Machine-learning estimates, not calculations

{"formula": "monoclinic hafnium(IV) oxide", "sg": "P2₁/c", "case": "Na-Hf pair (Naᵢ–Hf(O))", "xc": "estimated DFT-HSE06", "E_b (E_F at midgap, positive if bound) [eV]": -0.52}